Machine-learning estimates (not first-principles results)

monoclinic Li3BN2, Be_{B} center / ML-r2SCAN with HSE06 band edges (remark: further charges may be stable) / transition level above valence band (0/-1) 1.09 eV